Estimates for ideal, clean interfaces

ML-predicted r²SCAN+rVV10 run on Fm-3m NdSb(100) on Pca21 ZrO2(100) (remark: this method failed a lab check: work of separation) finished: work of separation W_sep = 1.09 J/m²